Machine-learning estimates, not calculations

| compound | space group | system | theory | result |
|---|---|---|---|---|
| HfO2 | P21/c | Fe migration by the vacancy mechanism, monoclinic, on Hf's site, paired with a vacancy of Hf, charge -5 | surrogate r2SCAN | long-range migration barrier 2.62 eV |
| 3C-SiC | - | Al_C substitution paired with a Hf_C substitution | ML-estimated HSE06 | charge-conserving binding energy for Al_C(0) + Hf_C(+1) → Al_C–Hf_C(+1) 1.12 eV |